Approximate values from a learned model.

## zirconium niobium carbide (Zr5NbC6) (C2/m), (011) surface
ML-r2SCAN meta-GGA results
γ_surf: 2.95 J/m2

## Ta-Rh-Pt compound Ta2RhPt (I4mm), (103) surface
ML-r2SCAN meta-GGA results
γ_surf: 2.61 J/m2

## gallium aluminum oxide (Ga6Al4O15) (C2/m), (31-1) surface
ML-r2SCAN meta-GGA results
γ_surf: 1.26 J/m2

## Hf-Ti-V compound Hf3TiV8 (R3m), (11-20) surface
ML-r2SCAN meta-GGA results
γ_surf: 2.17 J/m2

## Zn-Ru-Sn compound ZnRuSn (Pnma), (101) surface
ML-r2SCAN meta-GGA results
γ_surf: 1.17 J/m2

## Y-Mn-Ir compound YMnIr (Imma), (101) surface
ML-r2SCAN meta-GGA results
γ_surf: 1.73 J/m2

## KBa3Hf2U2O12 (R-3m), (10-11) surface
ML-r²SCAN+rVV10 results
γ_surf: 1.31 J/m2

## Li-La-Cu compound LiLaCu4 (Cmmm), (010) surface
ML-r2SCAN meta-GGA results
γ_surf: 0.97 J/m2